ML estimates for possibly hypothetical materials (not calculations)

formula; theory; ΦBn [eV]
Pd(111)/Ta3N5(110) interface; ML-r2SCAN+rVV10 with HSE06 band edges; 0.81
Fe(110) on LaOCl(001) (matlockite structure); ML-r2SCAN+rVV10 with HSE06 band edges; 1.55